Rough figures, taken from calculations and perturbed at random.

The short answer is that the approximate r2SCAN+rVV10 with HSE06 band edges electron barrier for HfTe$_{2}$(0001) on Fe$_{3}$Al$_{2}$Si$_{3}$(001) (remark: this method failed a lab check: a barrier's change between two metals on one substrate) is 1.01 eV.
The binding energy (positive if they attract) (between neutral defects) obtained with approximate hybrid DFT (HSE06) for the La–vacancy complex (La$_{\mathrm{Ca}}$–Vac$_{\mathrm{F}}$) in CaF$_{2}$ (No. 225) is 1.24 eV.
The metastable transition level above valence band (+2/+1) for the Sb–H complex (Sb$_{\mathrm{Si}}$–H$_{\mathrm{i}}$) in diamond cubic Si (No. 227), according to approximate hybrid DFT (HSE06), is about 0.3 eV.
The value we adopt for the approximate hybrid DFT (HSE06) transition level below conduction band (-2/-3) of the Zn–vacancy complex (Zn$_{\mathrm{Al}}$–Vac$_{\mathrm{Al}}$) in w-AlN (remark: Zn_Al–v_Al can rearrange into a lower defect) is about 2.82 eV.
Method: approximate hybrid DFT (HSE06); property: metastable transition level below conduction band (-2/-3); structure: the Ca–In complex (Ca$_{\mathrm{Hf}}$–In$_{\mathrm{Hf}}$) in monoclinic HfO$_{2}$; value: 4.79 eV.
Estimated work of separation for Ti$_{3}$O(0001) on top of Hf$_{3}$Te$_{2}$(001) (approximate r2SCAN+rVV10): 1.80 J/m².
Here the electron barrier from the first layer into the second for the interface of La$_{x}$Y$_{1-x}$ScO$_{3}$ (x = 0.5) with K$_{x}$Ag$_{1-x}$SbO$_{3}$ (x = 0.5), strained to La$_{0.5}$Y$_{0.5}$ScO$_{3}$ (001) (remark: this method failed a lab check: barrier for electrons) is given by approximate dielectric-dependent hybrid with spin–orbit coupling as -4.7 eV.
Using approximate DFT (r2SCAN), we find that the segregation energy at the deepest site for Ru alloyed with As (T = 550 K) is about -1.2 eV.
This section concerns the VN/ZnSe(001) interface (remark: this method failed a lab check: a barrier's change between two contacts on one III–V crystal; this method failed a lab check: a barrier's change between two nitrides or other such compounds on Si or Ge), whose hole barrier in approximate r2SCAN with HSE06 band edges is 1.6 eV.
